At the ML-DFT (r2SCAN) level, CaSeF<sub>6</sub> [#67] shows a predicted smallest valence-to-conduction band separation at the same k-point of 5.04 eV. At the ML-DFT (r2SCAN) level, Ba5AlCr2O11 [Pnma] shows a predicted smallest valence-to-conduction band separation at the same k-point of 0.52 eV. According to ML-r²SCAN+rVV10, C<sub>11</sub>H<sub>14</sub>N<sub>2</sub>O<sub>3</sub>Ni [#2] has a predicted smallest valence-to-conduction band separation at the same k-point of 2.12 eV. According to ML-DFT (r2SCAN), SrGa<sub>2</sub>Te<sub>4</sub> [#70] has a predicted smallest valence-to-conduction band separation at the same k-point of 1.22 eV. At the ML-hybrid DFT (HSE06) level, Cs<sub>3</sub>Rb<sub>3</sub>Si<sub>8</sub>Au<sub>2</sub> [#59] shows a predicted smallest valence-to-conduction band separation at the same k-point of 1.59 eV. According to ML-DFT (r2SCAN), RaMg<sub>4</sub>O<sub>5</sub> [#82] has a predicted smallest valence-to-conduction band separation at the same k-point of 3.56 eV. At the ML-hybrid DFT (HSE06) level, RbNdHgSe3 [Cmcm] (remark: 4f levels left out) shows a predicted smallest valence-to-conduction band separation at the same k-point of 2.11 eV. At the ML-hybrid DFT (HSE06) level, CaDy2Se4 [Cmmm] (remark: 4f levels left out) shows a predicted smallest valence-to-conduction band separation at the same k-point of 2.09 eV.